Machine-learning estimates, not calculations

* rhombohedral PdCoO₂(0001)/trigonal La₂O₂S(011̄1) interface: surrogate r2SCAN+rVV10 (remark: this method failed a lab check: work of separation) work of separation (WoS) 2.05 J/m2
* tetragonal TiGa₃(101)/cubic LaCd(100) interface: surrogate r2SCAN+rVV10 work of separation (WoS) 2.6 J/m2
* monoclinic Sr₂Ru₃O₁₀(101̄)/cubic TiRu(110) interface: surrogate r2SCAN+rVV10 work of separation (WoS) 5.21 J/m2
* face-centered cubic Rh(100)/palmierite-type Ba₃P₂O₈(011̄5) interface: surrogate r2SCAN+rVV10 (remark: this method failed a lab check: work of separation) work of separation (WoS) 1.2 J/m2
* hexagonal YSi₂(101̄0)/cubic PbF₂(110) interface: surrogate r2SCAN+rVV10 (remark: this method failed a lab check: work of separation) work of separation (WoS) 0.31 J/m2
* cubic LaPd₃(110)/rhombohedral GeTe(112̄0) interface: surrogate r2SCAN+rVV10 (remark: this method failed a lab check: work of separation) work of separation (WoS) 2.41 J/m2
* monoclinic ZrTe₃(101̄)/anti-ThCr2Si2-type Gd₂BiO₂(001) interface: surrogate r2SCAN+rVV10 work of separation (WoS) 2.36 J/m2
* hexagonal BN(0001)/rhombohedral Ba₃As₂O₈(0001) interface: surrogate r2SCAN+rVV10 work of separation (WoS) 0.38 J/m2
* tetragonal WSi₂(001)/cubic LiI(100) interface: surrogate r2SCAN+rVV10 (remark: this method failed a lab check: work of separation) work of separation (WoS) 0.31 J/m2
* tetragonal ZrAl₃(001)/cubic SrPd₂(110) interface: surrogate r2SCAN+rVV10 work of separation (WoS) 3.23 J/m2
* F-43m AlP(100) on P-421m BaTe3(001): surrogate r2SCAN+rVV10 work of separation (WoS) 1.7 J/m2
* CuZn(110) coating on YPO₄(100) (zircon type): surrogate r2SCAN+rVV10 (remark: this method failed a lab check: a work of adhesion's change between two substrates) interfacial cleavage energy 0.63 J/m2
* antiperovskite Ti₃AlC(100)/cubic BaMoO₃(100) interface: surrogate r2SCAN+rVV10 work of separation (WoS) 4.77 J/m2
* anti-ThCr2Si2-type Gd₂BiO₂(001)/orthorhombic CuSe₂(101) interface: surrogate r2SCAN+rVV10 work of separation (WoS) 2.85 J/m2
* Ti(0001) coating on Ti-terminated Ti₂GaC(0001) (211 MAX type): surrogate r2SCAN+rVV10 (remark: this method has passed no lab check, and failed one on pairs that react) interfacial cleavage energy 4.39 J/m2
* Fm-3m La(111) on Pm-3m ThRh3(111): surrogate r2SCAN+rVV10 work of separation (WoS) 3.24 J/m2
* hexagonal NiSb(101̄0)/tetragonal Ca₂ZnN₂(110) interface: surrogate r2SCAN+rVV10 (remark: this method failed a lab check: work of separation) work of separation (WoS) 0.77 J/m2
* Pm-3n V3Si(100) on Pm-3m CuAu3(111): surrogate r2SCAN+rVV10 work of separation (WoS) 3.17 J/m2
* P31c Ge3N4(10-10) on F-43m BeS(110): surrogate r2SCAN+rVV10 work of separation (WoS) 1.19 J/m2
* hexagonal NiSb(101̄0)/hexagonal Ti(0001) interface: surrogate r2SCAN+rVV10 work of separation (WoS) 3.14 J/m2
* P4/mbm Nb3Si2(110) on I4/mcm W5Si3(110): surrogate r2SCAN+rVV10 work of separation (WoS) 4.74 J/m2
* face-centered cubic Ni(100)/tetragonal LuVO₄(110) interface: surrogate r2SCAN+rVV10 (remark: this method failed a lab check: work of separation) work of separation (WoS) 1.45 J/m2
* orthorhombic ScGe₂(010)/hexagonal Co(0001) interface: surrogate r2SCAN+rVV10 work of separation (WoS) 3.6 J/m2
* Fm-3m Pb(100) on P-6m2 WC(11-20): surrogate r2SCAN+rVV10 work of separation (WoS) 2.12 J/m2